Calculated results with some random noise added

Calculations on Si migration by the interstitial mechanism in ZnSe (F-43m) (zinc-blende, charge 0) with approximate HSE06 yield a long-range migration barrier (in all three dimensions) of 0.64 eV.
Calculations on interstitial Co diffusion in LaAlO3 (R-3c) (rhombohedral, charge +1) with approximate r2SCAN (remark: At the highest saddle the closed shell isn't the lowest electronic state; If the spin changes on the way, to 2 unpaired electrons, the barrier in r2SCAN could be as low as 1.99 eV; If the spin changes on the way, to 2 unpaired electrons, the barrier in HSE06 could be as low as 1.74 eV) yield a migration enthalpy (along [1 2 -1]) of 3.54 eV.
Calculations on a vacant Ga site beside a Be atom occupying a Ga site in zinc-blende GaSb (F-43m) with approximate HSE06 yield a charge-conserving binding energy for Be_Ga(-1) + v_Ga(-1) → Be_Ga–v_Ga(-2) of -0.05 eV.
With approximate HSE06, we obtain for one Y atom in place of a host Hf atom paired with one Mg atom in place of a host Hf atom at nearest-neighbour distance in monoclinic HfO2 (P21/c) a binding energy when E_F lies at the conduction band's bottom of -0.31 eV.
With approximate HSE06, we obtain for a complex of one Mg atom in place of a host Zn atom and Ag on the Zn sublattice at nearest-neighbour separation in wurtzite ZnO an energy lowering upon pairing, Ag_Zn(+1) + Mg_Zn(0) → Ag_Zn–Mg_Zn(+1) of -0.04 eV.
Calculations on Cl in interstitial configuration [-1] in SnO (P4/nmm) (tetragonal) with approximate r2SCAN yield a migration barrier (within the (0 0 1) plane) of 0.18 eV.
With approximate HSE06, we obtain for diffusion of interstitial vanadium in rutile titanium dioxide (P4₂/mnm) (q=+5) (remark: In r2SCAN a form with the displaced host atom further from the guest, or the host further rearranged, lies up to 0.3 eV below the lowest compact form) a migration barrier along [0 0 1] of 0.12 eV.
Calculations on the N_O-H_i pair in hexagonal La2O3 (P-3m1) with approximate HSE06 yield a CBM-referenced depth of ε(0/-2) of 1.16 eV.
Calculations on mobile interstitial Zn in charge state +2 in bixbyite Y2O3 with approximate HSE06 yield a migration barrier (in all three dimensions) of 0.29 eV.
Calculations on Bi substituting Si and migrating via a Si vacancy in charge state -2 in SiC (P63mc) (4H, unpaired electrons: 1) with approximate HSE06 yield a migration barrier (within the (0 0 1) plane) of 3.33 eV.
Calculations on N on the O site in bixbyite Sc2O3 with approximate HSE06 yield a (+4/+2) level measured from the valence band maximum of 1.63 eV.
Calculations on Pt_Cu bound to a nearest-neighbour Cu vacancy in fcc Cu with approximate r2SCAN yield a migration barrier (in all three dimensions) of 1.68 eV.
With approximate HSE06, we obtain for interstitial H atoms in the -1 charge state in HfZrO4 (Pc) (ordered ferroelectric) an energy barrier for diffusion (excluding formation) (along [0 0 1]) of 1.02 eV.
Calculations on a complex of a Mg_Si substitution and a copper interstitial in alpha-quartz SiO2 (P3221) with approximate HSE06 (remark: the host may rearrange around Mg_Si–Cu_i(-3); Mg_Si–Cu_i(-3) may not be converged; Mg_Si–Cu_i can rearrange into a lower defect; the host may rearrange around Cu_i(-1)) yield a binding energy at E_F = the conduction band's bottom of -0.34 eV.
Calculations on a V_Ge vacancy paired with a H_i interstitial in zinc-blende SiGe (an ordered alloy) with approximate HSE06 (remark: v_Ge–H_i(-2) can rearrange into a lower defect; v_Ge–H_i(-3) can rearrange into a lower defect; at or just beyond a band edge in HSE06) yield a transition level above valence band (-2/-3) of 1.22 eV.
With approximate HSE06, we obtain for the nearest-neighbour pair of Se at a site normally held by Si and N substituting for Si in silicon a stabilization energy of the pair in N_Si(0) + Se_Si(0) → N_Si–Se_Si(0) of 2.44 eV.
With approximate r2SCAN, we obtain for the -4 state of Ca_Al bound to a nearest-neighbour Al vacancy in AlN (wurtzite) (remark: The guest and the vacancy have formal charges of one sign, so they may repel, and be kept together only by the definition) a migration barrier (within the (0 0 1) plane) of 2.18 eV.
Calculations on the V_Al defect as a nearest neighbour of Si on the Al sublattice in θ-Al2O3 (C2/m) with approximate HSE06 (remark: v_Al(-3) may not be converged) yield a binding energy of the complex formed via Si_Al(+1) + v_Al(-3) → Si_Al–v_Al(-2) of 1.56 eV.
Calculations on the S interstitial [+2] in tetragonal SrTiO3 with approximate r2SCAN yield a migration barrier (in all three dimensions) of 1.2 eV.
Calculations on a nearest-neighbor pair of antimony at a germanium site and antimony at a germanium site in rutile GeO2 with approximate HSE06 yield an equilibrium binding energy at mid-gap of -0.28 eV.
Calculations on the -1 state of interstitial Au atoms in BeO (wurtzite) with approximate r2SCAN (remark: In r2SCAN a form with the displaced host atom further from the guest, or the host further rearranged, lies up to 0.3 eV below the lowest compact form) yield a migration barrier (within the (0 0 1) plane) of 1.46 eV.
Calculations on the N_O-Y_Zr complex in zircon, ZrSiO4 with approximate HSE06 (remark: the host may rearrange around N_O–Y_Zr(+1)) yield an association energy for N_O(+2) + Y_Zr(-1) → N_O–Y_Zr(+1) of 1.13 eV.
Calculations on the O interstitial in Nb (bcc) with approximate r2SCAN yield an energy barrier for diffusion (excluding formation) (in all three dimensions) of 1.15 eV.
With approximate HSE06, we obtain for the nearest-neighbour configuration of Al at a site normally held by Mg and a single O vacancy in rock-salt MgO a fixed-charge binding energy for Al_Mg(+1) + v_O(+1) → Al_Mg–v_O(+2) of -0.55 eV.